Within ML-r2SCAN with HSE06's shift, melt-quenched amorphous SiBON (30.2 at.% Si, 7.6 at.% B, 42.9 at.% O and 19.3 at.% N) (remark: a learned potential made the glass; this method failed a lab check) is found to have an estimated Tauc band gap of 5.5 eV.